Estimates, from a fitted model

For each compound: ML-estimated bandgap [eV]; ML-estimated Debye characteristic temperature [K]; ML-estimated formation enthalpy [eV/atom]
Pr₃Al₃Sn₂Se₁₃ 1.5 223 -1.3
Fe₂SeO₆ 2.2 481 -1.3
Cm O₁₁Sb₂SrV₂ 2.3 391 -2.2
Cd₀.₂₉Mg₀.₇₁CO₃ 5.8 546 -2.1
BaMnH₉ 2.6 346 -0.18
Ca₂Sm₁.₃La₀.₇O₅ 5.1 422 -3.5
ScHO₁.₈Se₀.₂ 3.7 478 -2.7
Pr₀.₀₆Tm₁.₉₄Te₄O₁₁ 3.6 289 -2.0
CuNO2 2.3 281 -0.25
BaPr₂Te₅S₁₄ 1.6 205 -0.79
Mn₂CoV₂H₂O₉ 2.0 443 -2.0
Sc₂SiBi₄S₇ 0.9 204 -1.0
Rb3InAs2 0.9 152 -0.54
Ba₂Sr₀.₁Ge₀.₉F₈ 8.2 286 -3.6
Al₀.₇Sb₁.₃Se₀.₀₀₆ 0.70 244 -0.18
F4̄3m Li₂SnTe₃ 0.9 156 -0.65
La₃Fe₄TeSe₉ 0.37 222 -1.2
I213 Hg3Te1.8Se0.2Cl2 2.5 117 -0.51
CrHg8P4I8 1.4 113 -0.26
Si2Ru 0.8 600 -0.50
MnSnS3 1.5 259 -0.73
Bi₄Si₃S₁₂ 1.5 222 -0.54
BeCd₃S₄ 3.0 266 -0.9
Si₂.₆Mo₀.₄N₄ 3.7 862 -1.1
LiGdBeP₂O₈ 7.0 521 -3.0
GeS₀.₂Se₀.₈ 1.2 229 -0.29
TmVSe₄ 0.67 205 -1.2
NiIn2S3.6O0.4 1.3 248 -0.73
Rb₂AgBiCl₁.₅₄I₄.₄₆ 2.0 126 -1.1
CsErZr₃CdSe₉ 1.2 192 -1.5
P3̄m1 CaSb₄Mg₅ 0.9 266 -0.64
Dy₂Zr₂O₇ 4.8 517 -3.8